# Surrogate-model predictions for known or invented materials (not calculations)

| Crystal | Symmetry | System | Theory | Remark | Donor level (+/0) above Ev [eV] |
|---|---|---|---|---|---|
| Na5Gd4Be2Si4O16F5 | #82 | F vacancy defect (VF) | ML-HSE06 hybrid DFT | further charges may be stable | 5.5 |
| RbK3(TeO3)2 | P-3 | Te on K's site | ML-DD-RSH-CAM | further charges may be stable | 4.4 |
| SrSc2Si3O10 | P21/m | Sr vacancy | ML-HSE06 hybrid DFT | further charges may be stable | 0.7 |
| Sr2Ga2O5 | C2/m | Tm on Sr's site | ML-HSE06 hybrid DFT | further charges may be stable; 4f levels left out | 4.3 |
| cesium rubidium palladium fluoride (CsRbPdF4) | #47 | F vacancy defect (VF) | ML-r2SCAN with HSE06 band edges | further charges may be stable | 1.6 |
| silver iron sulfide (AgFe3S5) | #4 | S antisite on the Ag site (SAg) | ML-r2SCAN+rVV10 with HSE06 band edges | further charges may be stable | 0.7 |
| Cd4Te3O | Pmn21 | Li on Cd's site | ML-r2SCAN+rVV10 with HSE06 band edges | further charges may be stable | 0.1 |
| Zn3TeSe2 | #9 | Zn-site Cu (CuZn) | ML-HSE06 hybrid DFT | further charges may be stable | 0.0 |
| calcium tin oxide (Ca3SnO) | #221 | interstitial H atom (H_i) | ML-r2SCAN with HSE06 band edges | further charges may be stable | 0.2 |
| Al2Zn4Hg2S9 | P-1 | S on Hg's site | ML-HSE06 hybrid DFT | further charges may be stable | 0.7 |
| double perovskite calcium magnesium tungstate | - | Ca-site La (LaCa) | ML-DD-RSH-CAM | further charges may be stable | 4.9 |
| beta-silver aluminum oxide | - | O-site N (NO) | ML-HSE06 hybrid DFT | further charges may be stable | 0.3 |
| AgBi2Se3Cl | #11 | Se-site As (AsSe) | ML-r2SCAN+rVV10 with HSE06 band edges | further charges may be stable | 0.1 |
| barium lanthanum calcium selenide (BaLa2CaSe5) | #140 | La antisite on the Ca site (LaCa) | ML-HSE06 hybrid DFT | further charges may be stable | 1.7 |
| strontium bismuth oxide (SrBi2O4) | #15 | O-site Si (SiO) | ML-HSE06 hybrid DFT | further charges may be stable | 2.7 |
| C9H5N3 | P21/c | S on N's site | ML-r2SCAN+rVV10 with HSE06 band edges | further charges may be stable | 1.2 |
| AgPtO2 | P2/m | interstitial H | ML-DD-RSH-CAM | further charges may be stable | 1.9 |
| gold tin phosphide (Au3SnP7) | #11 | P-site O (OP) | ML-HSE06 hybrid DFT | further charges may be stable | 0.3 |
| magnesium zinc selenide (MgZn3Se4) | #215 | Mg-site Pd (PdMg) | ML-r2SCAN with HSE06 band edges | further charges may be stable | 0.5 |
| mercury magnesium sulfide (HgMgS2) | #31 | Mg-site Al (AlMg) | ML-r2SCAN+rVV10 with HSE06 band edges | further charges may be stable | 1.9 |
| Ca3Al2P4 | C2/c | Se on P's site | ML-HSE06 hybrid DFT | further charges may be stable | 1.9 |
| scandium vanadate | #88 | vanadium-site Mo (Mo_V) | ML-r2SCAN with HSE06 band edges | further charges may be stable | 3.2 |
| silver cadmium aluminum sulfide (AgCd2AlS4) | #121 | Al-site Ni (NiAl) | ML-r2SCAN with HSE06 band edges | further charges may be stable | 0.4 |
| LiAlB4C4 | #12 | B vacancy defect (VB) | ML-r2SCAN with HSE06 band edges | further charges may be stable | 0.8 |
| BeZrN2 | Cm | N vacancy | ML-HSE06 hybrid DFT | further charges may be stable | 2.6 |
| strontium calcium oxide (Sr4CaO5) | #87 | Ca-site Dy (DyCa) | ML-DD-RSH-CAM | further charges may be stable; 4f levels left out | 6.3 |
| CaMg5N4 | P63/mmc | C on N's site | ML-r2SCAN with HSE06 band edges | further charges may be stable | 0.6 |
| PdS | P42/m | F on S's site | ML-r2SCAN with HSE06 band edges | further charges may be stable | 0.8 |
| SrLa4Si3O13 | #147 | Sr antisite on the Si site (SrSi) | ML-HSE06 hybrid DFT | further charges may be stable | 1.2 |
| Ta2Ni3S8 | Pbam | Cl on S's site | ML-HSE06 hybrid DFT | further charges may be stable | 0.8 |
| Sr(BrO3)2·H2O | #15 | O-site F (FO) | ML-r2SCAN with HSE06 band edges | further charges may be stable | 2.8 |